Output of a DFT surrogate for materials that may not exist:

ML-r2SCAN+rVV10 run on Na(110)–YTaO4(010) interface (remark: this method failed a lab check) finished: work of separation = 0.49 J/m^2
ML-r2SCAN and r2SCAN+rVV10 run on Cs2Hg3Si2S8 in P-1 finished: ε(0) = 10.2